All results below come from a machine-learned surrogate that estimates what the named method would give; none is a calculation or measurement. Some random noise has been added.

The ML-estimated HSE06 result for the binding energy of a single Sc interstitial and the Ni_i defect in adjacent positions in the GaAs (F-43m) lattice (remark: all defects neutral) is 0.9 eV.
For the relaxed adhesion energy (work per area to split the interface, minimized over which surface keeps the impurity) of the RuAl(110)/MoB(112) (α-MoB structure) interface with 11.7 S atoms per square nanometre (remark: this method has passed no lab check, and failed one on pairs that react), ML-estimated r2SCAN+rVV10 yields 2.1 J/m2.
Within the ML-estimated r2SCAN approximation, the dopant segregation energy for interstitial Cl at the PdGa/Si(110) interface (remark: an idealized interface) takes the value -3.42 eV.
Applied to V(110) on K-ended KMgF3(001) (cubic perovskite structure) with 1/2 ML of Cl trapped beneath the film (remark: this method failed a lab check: a work of adhesion's change between two substrates), ML-estimated r2SCAN+rVV10 gives the interfacial work of separation (both surfaces relaxed, impurity retained by the one that binds it more strongly) as about 0.3 J/m2.
With ML-estimated r2SCAN, the energy of segregation (dopant at the optimal interface site minus dopant in the semiconductor) for Zn at an interstitial site at the interface between amorphous Hf0.6Mg0.4O1.6 and Si(001) (remark: an idealized interface; a learned potential made the glass) is -1.4 eV.
The ML-estimated r2SCAN prediction for the solute segregation energy (energy with the dopant at its preferred interface site less that with it in the semiconductor) of interstitial Au at the interface between HfIr3 and SiGe(110) (remark: an idealized interface) is -2.0 eV.
